Provenance: each value below was estimated by a machine-learned model emulating the named method, and none was calculated or measured. Some random noise has been added.

For a Ca–Nb defect pair (Ca_Si–Nb_Si) in elemental silicon-I, the binding energy (positive if they attract) (between neutral defects) expected from surrogate DFT-HSE06 is about 3.4 eV.
Result for a vanadium-for-germanium substitution paired with an interstitial silver atom in zinc-blende Si0.5Ge0.5 (modeled as an ordered alloy), surrogate DFT-HSE06 level, binding energy of the complex for neutral defects (isolated defects minus complex): about 2.2 eV.
For the solute segregation energy (energy with the dopant at its preferred interface site less that with it in the semiconductor) of a single N atom replacing Si in the interfacial region of Rh$_{2}$Ge (Co2Si type)/Si (001) (remark: an idealized interface), surrogate DFT-r2SCAN yields -2.1 eV.
For Cu (111) on MgB$_{2}$ (10$\bar{1}$1) (aluminium diboride structure) with 0.75 ML of B trapped beneath the film (remark: this method has passed no lab check, and failed one on pairs that react), the interfacial work of separation (both surfaces relaxed, impurity retained by the one that binds it more strongly) expected from surrogate r2SCAN+rVV10 is 2.6 J/m².
The surrogate DFT-HSE06 functional places the binding energy (positive means attraction) for neutral pair from neutral constituents for a Mn–As defect pair (Mn(i)–As(Ti)) in anatase titanium dioxide at about 0.1 eV.
If surrogate r2SCAN+rVV10 is used for a layer of Al (111) on a substrate of LaB$_{6}$ (111) (calcium hexaboride structure) with F impurities at 4.5e14 cm⁻² sandwiched between them (remark: this method has passed no lab check, and failed one on pairs that react), the resulting work of adhesion (energy per area to part the interface into relaxed surfaces, leaving the impurity where the energy is lower) is about 0.88 J/m².
For a system consisting of the Mo (110)/ZrO$_{2}$ (210) (polar orthorhombic hafnia structure) interface with 5.2 P atoms per square nanometre (remark: not checked against measurements), the surrogate DFT-r2SCAN relaxed work of separation (impurity left on the energetically preferred surface) is 0.41 J/m².
Note that the surrogate DFT-r2SCAN dopant segregation energy (best interface site relative to the semiconductor interior, negative if the interface is preferred) for the Nb_i defect sitting between the amorphous HfO$_{2}$ film and the Si (001) surface (remark: an idealized interface; a learned potential made the glass) is 0.5 eV.
In surrogate DFT-r2SCAN, the energy of segregation (dopant at the optimal interface site minus dopant in the semiconductor) associated with one W atom in an interstitial position at the interface of Zn (hcp) on Si (110) (remark: an idealized interface) is -2.0 eV.
Surrogate r2SCAN+rVV10 work of adhesion (energy per area to part the interface into relaxed surfaces, leaving the impurity where the energy is lower) for Ru-terminated RuSi (111) (caesium chloride structure) covered first with 3.9 atoms/nm² of S and then with CuAu (101) (remark: this method has passed no lab check, and failed one on pairs that react): about 1.4 J/m².
What does surrogate DFT-r2SCAN give for the interfacial work of separation (both surfaces relaxed, impurity retained by the one that binds it more strongly) of the Cu (111)/MoSi-terminated Mo$_{3}$Si (001) (A15 structure) boundary decorated with 4.2 atoms of Cl per square nanometre (remark: not checked against measurements)? 0.3 J/m².
As for the Ni (001)/TaN (001) (rock salt structure) boundary decorated with Cl at an areal density of 10.4 nm^-2 (remark: not checked against measurements), the separation energy per unit area (after relaxation, impurity kept on the side that minimizes the energy) with surrogate DFT-r2SCAN comes out at 0.95 J/m².
The value we adopt for the surrogate r2SCAN+rVV10 relaxed work of separation of the interface between Cd (0001) and B-terminated ZrB$_{2}$ (0001) (aluminium diboride structure) containing H at a dose of 9.6e14 cm^-2 (remark: this method has passed no lab check, and failed one on pairs that react) is about 0.62 J/m².
For the binding energy of the complex for neutral pair from neutral constituents (energy cost of separating the pair) for Ga on Ge's site next to interstitial Mn in diamond-cubic Ge (Fd-3m), the surrogate DFT-HSE06 value is about 1.4 eV.
